# Predictions of a model fitted to DFT (not simulated directly)

When trigonal Li$_{2}$PdF$_{6}$ [P321] is calculated with ML-r²SCAN, the maximum energy harvesting figure of merit is 0.2 GPa.